Machine-learning estimates, not calculations

a K(110) coating on TiAl-terminated Ti3AlN(111) was studied in surrogate r2SCAN+rVV10 (remark: this method has passed no lab check, and failed one on pairs that react), where its work of separation equals 1.02 J/m².
Within surrogate r2SCAN+rVV10, the tetragonal Ba2ZnN2(110)/tetragonal CuGaSe2(101) interface is found to have a work of separation of 1.21 J/m².
a Cd(0001) coating on C-terminated Ti3AlC(001) was studied in surrogate r2SCAN+rVV10 (remark: this method has passed no lab check, and failed one on pairs that react), where its work of separation equals 1.7 J/m².
Within surrogate r2SCAN+rVV10, the tetragonal MoSi2(001)/trigonal Ni2In3(0001) interface is found to have a work of separation of 1.91 J/m².
Within surrogate r2SCAN+rVV10, Fm-3m Pd(111) on I4/mmm Ba4As2O(001) (remark: this method failed a lab check: work of separation) is found to have a work of separation of 1.77 J/m².
the cubic SrHg(110)/hexagonal Nb2GaC(0001) interface was studied in surrogate r2SCAN+rVV10, where its work of separation equals 2.4 J/m².
Within surrogate r2SCAN+rVV10, the tetragonal Hf2Ge(101)/hexagonal Ru2B3(10-12) interface is found to have a work of separation of 4.45 J/m².
the cubic Rb2PbCl6(111)/zircon-type CaCrO4(100) interface was studied in surrogate r2SCAN+rVV10, where its work of separation equals 0.42 J/m².
the hexagonal Ho(0001)/cubic ZrO2(111) interface was studied in surrogate r2SCAN+rVV10 (remark: this method failed a lab check: work of separation), where its work of separation equals 2.26 J/m².
the Chevrel-phase Mo3Te4(01-12)/cubic LuPd(100) interface was studied in surrogate r2SCAN+rVV10, where its work of separation equals 1.95 J/m².
Within surrogate r2SCAN+rVV10, P2/c InTaO4(110) on P63mc AlN(10-10) is found to have a work of separation of 2.1 J/m².
Pm-3m PdCu3(100) on C2/m Ni3Sn4(100) was studied in surrogate r2SCAN+rVV10, where its work of separation equals 2.88 J/m².
Within surrogate r2SCAN+rVV10, the tetragonal Ba2Nb5O9(001)/D03 Fe3Si(111) interface is found to have a work of separation of 2.11 J/m².
Within surrogate r2SCAN+rVV10, the CsCl-type YbPd(111)/hexagonal Nb2AlC(0001) interface is found to have a work of separation of 3.36 J/m².
Within surrogate r2SCAN+rVV10, the cubic NbN(100)/α-Ga(001) interface is found to have a work of separation of 1.47 J/m².
Within surrogate r2SCAN+rVV10, the hexagonal PtSb(10-11)/cubic InAs(100) interface (remark: this method failed a lab check: work of separation) is found to have a work of separation of 1.4 J/m².
Within surrogate r2SCAN+rVV10, the hexagonal MoC(10-10)/cubic Si(100) interface (remark: this method failed a lab check: work of separation) is found to have a work of separation of 3.13 J/m².
the CrB-type NiB(111)/hexagonal Zr(0001) interface was studied in surrogate r2SCAN+rVV10, where its work of separation equals 4.36 J/m².
the hexagonal Pt2Ge(10-10)/tetragonal CaMoO4(101) interface was studied in surrogate r2SCAN+rVV10 (remark: this method failed a lab check: work of separation), where its work of separation equals 0.68 J/m².
the SiC(110) [F-43m]/TiO2(101) [I4_1/amd] interface was studied in surrogate r2SCAN+rVV10, where its work of separation equals 1.74 J/m².
Within surrogate r2SCAN+rVV10, the tetragonal Pt3Ge(101)/tetragonal LaOCl(001) interface (remark: this method failed a lab check: work of separation) is found to have a work of separation of 0.48 J/m².
Within surrogate r2SCAN+rVV10, the body-centered cubic K(110)/cubic ZrB12(100) interface is found to have a work of separation of 1.28 J/m².
the cubic CoSi2(110)/trigonal Co2AlSi2(11-20) interface was studied in surrogate r2SCAN+rVV10, where its work of separation equals 4.07 J/m².
Pm-3m BaNbO3(110) on Pnma SrRuO3(010) was studied in surrogate r2SCAN+rVV10, where its work of separation equals 1.48 J/m².
Im-3m Li(100) on F-43m LiZnN(100) was studied in surrogate r2SCAN+rVV10 (remark: this method failed a lab check: work of separation), where its work of separation equals 1.47 J/m².
Within surrogate r2SCAN+rVV10, a Pb(111) coating on Ga-terminated Ti2GaC(0001) (remark: this method has passed no lab check, and failed one on pairs that react) is found to have a work of separation of 1.29 J/m².
Within surrogate r2SCAN+rVV10, the trigonal TiSe2(0001)/hexagonal WSe2(0001) interface (remark: this method failed a lab check: work of separation) is found to have a work of separation of 0.34 J/m².
the cubic Laves phase ZrW2(111)/α-GaF3(01-12) interface was studied in surrogate r2SCAN+rVV10 (remark: this method failed a lab check: work of separation), where its work of separation equals 2.42 J/m².
Within surrogate r2SCAN+rVV10, the orthorhombic Pd3Te2(021)/tetragonal TaRu(111) interface is found to have a work of separation of 3.52 J/m².
Within surrogate r2SCAN+rVV10, RuAl(110) on Pd2Si(11−21) (Fe2P structure) (remark: this method has passed no lab check, and failed one on pairs that react) is found to have a work of separation of 3.61 J/m².
the hexagonal Nb3Te4(10-10)/hexagonal Ti2AlC(0001) interface was studied in surrogate r2SCAN+rVV10, where its work of separation equals 2.45 J/m².
a Ce(111) coating on rutile-type SiO2(100) was studied in surrogate r2SCAN+rVV10 (remark: this method failed a lab check: a work of adhesion's change between two substrates), where its work of separation equals 1.28 J/m².